These calculated values have been blurred a little, so none is exact

Hafnium at the aluminum position paired with chlorine at the oxygen position in alpha-Al₂O₃ in R3̄c, no. 167 was studied in approximate HSE06 (remark: the host may rearrange around Cl_O–Hf_Al(-3); some electrons of Cl_O–Hf_Al(-3) may be the host's own; a lower state of Cl_O–Hf_Al(-3) may be missing; the host may rearrange around Cl_O(-1); some electrons of Hf_Al(-2) may be the host's own), where its association energy for Cl_O⁻¹ + Hf_Al⁻² ⇌ (Cl_O–Hf_Al)⁻³ (energy released on pairing) equals 1.98 eV.

Within approximate HSE06, zirconium at the hafnium position paired with titanium at the hafnium position in monoclinic HfO₂ in P2₁/c, no. 14 is found to have an association energy for Ti_Hf⁻¹ + Zr_Hf⁰ ⇌ (Ti_Hf–Zr_Hf)⁻¹ (energy released on pairing) of -0.13 eV.

An antimony substitutional paired with a gold substitutional in Si was studied in approximate HSE06, where its association energy for Au_Si⁻¹ + Sb_Si⁺¹ + e⁻ ⇌ (Au_Si–Sb_Si)⁻¹ (energy released on pairing) equals 0.89 eV.

A vacancy on the zinc sublattice paired with sodium at the zinc position in ZnO was studied in approximate HSE06 (remark: the host may rearrange around Na_Zn–v_Zn(0); a level of Na_Zn may be missing), where its association energy for Na_Zn⁻¹ + V_Zn⁺¹ ⇌ (Na_Zn–V_Zn)⁰ (energy released on pairing) equals 1.39 eV.